Calculated results with some random noise added

Formula	System	Method	Transition level above valence band (-1/-2) [eV]
Si-I	C on the Si sublattice and C occupying one Si site side by side	approximate HSE06	0.85